Mg₈Nb₃VN₁₂ (space group P1̄, triclinic) by ML-r²SCAN -> hole effective mass along the c axis 1.35 m_e
SbP3F12 (space group P63/mmc) by ML-r²SCAN -> hole effective mass along the c axis 6.0 m_e
Bi2TeSeF2 (space group P3m1) by ML-r2SCAN+rVV10 -> hole effective mass along the c axis 1.37 m_e
Ba₃Ce₂S₆ (space group C2/m, monoclinic) by ML-r2SCAN+U -> hole effective mass along the c axis 21.9 m_e
Ca(BH₄)₂ (space group Fddd, orthorhombic) by ML-r²SCAN -> hole effective mass along the c axis 1.70 m_e
MnZn₃GaGeO₁₂ (space group P1, triclinic) by ML-r2SCAN+U -> hole effective mass along the c axis 7.4 m_e
NaSb(PO₄)₂ (space group R3̄, rhombohedral) by ML-r2SCAN+rVV10 -> hole effective mass along the c axis 4.5 m_e
RbK₄AuSn₂ (space group P6₃/mmc, hexagonal) by ML-r2SCAN+rVV10 -> hole effective mass along the c axis 2.20 m_e